ML estimates for known or invented materials.

ML-DFT (r2SCAN) gives FeCo3Ge (R3m) an ωp of 5.89 eV.
ML-r²SCAN+D3 predicts that melt-quenched amorphous Te-Se-Ga-Si (36 at.% Se, 9 at.% Ga and 8 at.% Si, balance Te) (remark: a learned potential made the glass) has a ΔEf of -0.13 eV atom⁻¹.